{"formula": "Sc-Mg-Zr compound Sc5Mg6Zr", "sg": "#65", "xc": "ML-DFT-r2SCAN", "solar absorptance αs (opaque) [%]": 41}